Estimated by a model fitted to DFT

{"compound": "monoclinic HfO2", "system": "nearest-neighbor pair of a V_O vacancy and substitutional O on the Hf sublattice", "method": "surrogate HSE06", "remark": "shallow levels aren't counted", "ε(-3/-4) referenced to the valence band edge [eV]": 4.96}
{"compound": "SiC", "space_group": "F-43m", "system": "interstitial Co in charge state +2, 3C", "method": "ML-predicted HSE06", "migration barrier [eV]": 2.64}
{"compound": "α-Al2O3", "system": "Cu on Al's site next to F on O's site", "method": "ML-predicted HSE06", "remark": "shallow levels aren't counted", "transition level above valence band (+1/0) [eV]": 1.02}
{"compound": "alpha-GaN", "system": "complex of a Hf atom occupying a Ga site and an extra, interstitial N atom", "method": "ML-HSE06", "charge-conserving binding energy for Hf_Ga(+1) + N_i(+1) → Hf_Ga–N_i(+2) [eV]": -0.49}